At the ML-r2SCAN meta-GGA level, La3TeO6Cl3 (P63/m, hexagonal) (at 300 K) shows an isotopically pure lattice thermal conductivity of 2.5 W/(m·K). According to ML-r2SCAN+rVV10, KZn4Ga2AsP4 (P43, tetragonal) (at 300 K) has an isotopically pure lattice thermal conductivity of 2.9 W/(m·K). At the ML-r2SCAN meta-GGA level, NaScHf2S6 (sodium scandium hafnium sulfide) (P-31m, trigonal) shows a κL (avg., isotopically pure, 300 K, r2SCAN-BTE) of 3 W/(m·K). According to ML-r2SCAN meta-GGA, InAs3O9 (Cc, monoclinic) has a κL (avg., isotopically pure, 300 K, r2SCAN-BTE) of 1.6 W/(m·K). At the ML-r2SCAN meta-GGA level, Ca3Y5Mg9N13 (calcium yttrium magnesium nitride) (C2/c, monoclinic) (at 300 K) shows an isotopically pure lattice thermal conductivity of 4 W/(m·K). At the ML-r2SCAN meta-GGA level, WGdO3 (R3) shows a κL (avg., isotopically pure, 300 K, r2SCAN-BTE) of 7 W/(m·K). At the ML-r2SCAN meta-GGA level, B11O15N (P1, triclinic) shows a κL (avg., isotopically pure, 300 K, r2SCAN-BTE) of 7 W/(m·K). At the ML-r2SCAN meta-GGA level, H9C12N4 (P-1, triclinic) shows a κL (avg., isotopically pure, 300 K, r2SCAN-BTE) of 1.9 W/(m·K). According to ML-r2SCAN+U, Mn2HF3 (P42/m, tetragonal) (at 300 K) has an isotopically pure lattice thermal conductivity of 4 W/(m·K). At the ML-r2SCAN meta-GGA level, Ca2VBi2PPb2O12 (P1, triclinic) (at 300 K) shows an isotopically pure lattice thermal conductivity of 0.8 W/(m·K). At the ML-r2SCAN+rVV10 level, LaSBr (P21/c, monoclinic) shows a κL (avg., isotopically pure, 300 K, r2SCAN-BTE) of 1.6 W/(m·K). According to ML-r2SCAN meta-GGA, ScZn3In2AuO8 (P21, monoclinic) has a κL (avg., isotopically pure, 300 K, r2SCAN-BTE) of 9 W/(m·K). According to ML-r2SCAN meta-GGA, BaLu3AlSiO9 (P21/c) has a κL (avg., isotopically pure, 300 K, r2SCAN-BTE) of 1.9 W/(m·K). At the ML-r2SCAN meta-GGA level, Ag2In2TeSe3 (C2, monoclinic) shows a κL (avg., isotopically pure, 300 K, r2SCAN-BTE) of 0.8 W/(m·K). According to ML-r2SCAN meta-GGA, RbHgPS4 (P-1) (at 300 K) has an isotopically pure lattice thermal conductivity of 0.4 W/(m·K). At the ML-r2SCAN meta-GGA level, Ca2Mo3WS6 (calcium molybdenum tungsten sulfide) (P-1, triclinic) (at 300 K) shows an isotopically pure lattice thermal conductivity of 2.8 W/(m·K).